Neural-network predictions for real and hypothetical materials

ML-DFT (r2SCAN) gives YPdRuO5 in P2/m an effective mass of electrons of 2.04 m_0.

ML-r²SCAN+rVV10 predicts that RbAgBeCl4 in P21/m has an effective mass of electrons of 0.47 m_0.

ML-DFT (r2SCAN) predicts that lead disulfide (PbS2) in Fd-3m has an effective mass of electrons of 0.29 m_0.

ML-r²SCAN+U gives Ca3V2Si13O24 in Ia-3d an effective mass of electrons of 0.87 m_0.

ML-DFT (r2SCAN) predicts that Ca2PbO4 in Pbca has an effective mass of electrons of 0.49 m_0.

ML-r²SCAN+U gives HgMn6O13 in R-3 an effective mass of electrons of 2.50 m_0.

ML-r²SCAN+U gives Al2Tl4V2FeGeO15 in P1 an effective mass of electrons of 4.1 m_0.

ML-r²SCAN+rVV10 predicts that Na3LuCl6 in R-3 has an effective mass of electrons of 2.53 m_0.

ML-r²SCAN+rVV10 gives Rb2BaZnSb2 in Pmc21 an effective mass of electrons of 0.177 m_0.

ML-r²SCAN+rVV10 gives Ca4BiTe2Br in I4/mmm an effective mass of electrons of 0.39 m_0.

ML-r²SCAN+rVV10 gives Ge14H14CoAs2O4 in P-1 an effective mass of electrons of 1.94 m_0.

ML-DFT (r2SCAN) gives LuScW3O12 in Ia-3d an effective mass of electrons of 1.43 m_0.

ML-DFT (r2SCAN) gives Na2Ti4O9 in P21/m an effective mass of electrons of 4.8 m_0.

ML-DFT (r2SCAN) gives Ga6(InO3)5F3 in P63/m an effective mass of electrons of 0.271 m_0.

ML-r²SCAN+rVV10 predicts that NAs in P1 has an effective mass of electrons of 0.53 m_0.

ML-DFT (r2SCAN) gives NaCu2VSe4 in P-42m an effective mass of electrons of 3.3 m_0.

ML-DFT (r2SCAN) predicts that Sr5GdCuMg5O12 in Cm has an effective mass of electrons of 0.66 m_0.

ML-DFT (r2SCAN) predicts that RbInAgMo2O11 in P21/c has an effective mass of electrons of 14.2 m_0.

ML-r²SCAN+U gives SrCoAg4F9 in Pnma an effective mass of electrons of 18.3 m_0.

ML-DFT (r2SCAN) predicts that Fr3B2(NH2)9 in Fm-3m has an effective mass of electrons of 0.43 m_0.

ML-DFT (r2SCAN) predicts that La6Al8SO20 in P1 has an effective mass of electrons of 1.08 m_0.

ML-r²SCAN+rVV10 predicts that KMgHF2 in P2/m has an effective mass of electrons of 0.88 m_0.

ML-DFT (r2SCAN) gives BaY2IrO6(O2) in P2/m an effective mass of electrons of 3.4 m_0.

ML-DFT (r2SCAN) predicts that Co3Al7Hf4O22 in Amm2 has an effective mass of electrons of 12.8 m_0.